Task: estimate the ML-r2SCAN+rVV10 result for PdLaS2 (space group I4/mmm, no. 139).
Answer: shear modulus 32.4 GPa

Q: What does ML-r2SCAN with HSE06's shift give for amorphous Mg46In27Sn16Al11 oxide (remark: a learned potential made the glass; this method failed a lab check)?
A: The predicted Tauc gap is 3.02 eV.

Q: What does ML-HSE06 give for an O_P center in In3AgP2Se2 (space group P-4m2, no. 115) (remark: further charges may be stable)?
A: The transition level above valence band (+1/0) is 0.89 eV.

Q: What does ML-r2SCAN give for ordered In0.25Ga0.75AsSe3 (space group Cmc21, no. 36)?
A: The bulk modulus is 20.0 GPa.

Task: estimate the ML-HSE06 result for NaNdS2O8 (space group P-1, no. 2) (remark: 4f levels left out).
Answer: predicted band gap 7.66 eV

Task: estimate the ML-RPBE result for the (010) surface of Hf3Se (space group Cmcm).
Answer: adsorption energy of O by RPBE -3.28 eV

Task: estimate the ML-r2SCAN result for ScPt on InP(001).
Answer: interface energy 0.15 J/m²

Q: What does ML-r2SCAN+rVV10 give for non-crystalline Al0.6Nb0.29Si0.11O1.85 (remark: a learned potential made the glass)?
A: The density is 3.65 g/cm³.

Q: What does ML-r2SCAN+rVV10 give for Sr4SbBr5 (space group C2/m, no. 12)?
A: The hole mass is 0.69 m_e.

Q: What does ML-r2SCAN give for the (001) surface of Sc7TaAl2CN2 (space group I4/mmm)?
A: The surface energy is 1.31 J/m².

Q: What does ML-r2SCAN give for a neutral Zr vacancy in Zr6NiSb2 (space group P-62m) (Zr-rich)?
A: The formation energy is 2.76 eV.

Task: estimate the ML-r2SCAN result for a neutral Al vacancy in Mg3Al2B8O (space group R-3m) (Al-rich).
Answer: formation energy 2.04 eV

Task: estimate the ML-PBEsol result for the (31-3) surface of Zr8Sn (space group C2/m).
Answer: work function 3.97 eV

Q: What does ML-r2SCAN+rVV10 give for amorphous Sr50Fe30Y20 oxide (remark: a learned potential made the glass)?
A: The formation energy is -2.97 eV/atom.

Q: What does ML-r2SCAN+rVV10 give for the HfSi(210)/BaZrO3(100) interface (remark: this method failed a lab check)?
A: The work of separation is 1.53 J/m².

Task: estimate the ML-r2SCAN result for Mg4La3Ba (space group Pmmm, no. 47).
Answer: plasma frequency 2.55 eV

Q: What does ML-r2SCAN give for a (01-15) slab of Sc3Ca (space group R-3m, no. 166)?
A: The work function is 3.11 eV.

Task: estimate the ML-HSE06 result for amorphous MgAlGeTiOx (Mg:Al:Ge:Ti = 57:19:16:8) (remark: a learned potential made the glass).
Answer: predicted gap with tail states 4.68 eV

Q: What does ML-r2SCAN give for the (100) surface of Lu2In (space group Pnma)?
A: The work function is 3.22 eV.

Q: What does ML-r2SCAN+rVV10 give for the Ag(100)/1L-SnSe junction?
A: The unrelaxed work of separation is 0.89 J/m².

Q: What does ML-r2SCAN give for Y2GaBiO6 (space group C2/c, no. 15)?
A: The electron effective mass is 1.36 electron masses.

Q: What does ML-r2SCAN give for a (111) slab of Mo5Bi14O36 (space group C2, no. 5)?
A: The ionization energy is 5.90 eV.

Q: What does an ML model of a dielectric-dependent hybrid with spin–orbit coupling give for the β-Al1.25In0.25Ga0.5O3–β-Al1.25Ga0.75O3 heterointerface on a (−201) β-Al1.5Ga0.5O3 substrate (remark: this method failed a lab check)?
A: The electron barrier from the first layer into the second is 0.39 eV.

Q: What does ML-r2SCAN+rVV10 with HSE06 band edges give for the Mg(0001)–A-type sesquioxide-structured La2O3(0001) interface?
A: The electron barrier is 1.24 eV.

Task: estimate the ML-r2SCAN result for Cu2GdGe2 (space group I4/mmm, no. 139).
Answer: predicted band gap 0.00 eV

Q: What does ML-r2SCAN+rVV10 with HSE06 band edges give for InNbO4(010) on a BaAl2O4(0001) substrate?
A: The valence offset (film less substrate) is -0.34 eV.

Task: estimate the ML-r2SCAN result for K2Mo3O10 (space group C2/c).
Answer: static dielectric constant 8.1

Q: What does ML-r2SCAN+rVV10 give for CsRb2Na2InI7 (space group C2/c)?
A: The mean lattice thermal conductivity with one isotope of each element at 300 K by the Boltzmann equation in r2SCAN is 0.251 W/(m K).

Task: estimate the ML-r2SCAN+rVV10 result for the V2AlC(0001)/Ba2ZrS4(001) interface (remark: this method failed a lab check).
Answer: work of separation 1.87 J/m²

Q: What does ML-r2SCAN+rVV10 with HSE06 band edges give for P-62m TaN(11-20) on R-3m AgInO2(01-12) (remark: this method failed a lab check)?
A: The electron barrier is 0.21 eV.

Task: estimate the ML-r2SCAN with HSE06 band edges result for a Sn_In center in Al2InP3 (space group Cc, no. 9) (remark: further charges may be stable).
Answer: transition level above valence band (+1/0) 2.19 eV

Task: estimate the ML-r2SCAN+rVV10 with HSE06 band edges result for the Pt(111)–spinel-structured MgGa2O4(001) interface.
Answer: electron barrier 2.35 eV